Machine-learning estimates for materials that may not exist:

- amorphous W39Hf39Ni22 oxide: ML-r2SCAN+rVV10 (remark: a learned potential made the glass) Young modulus 70 GPa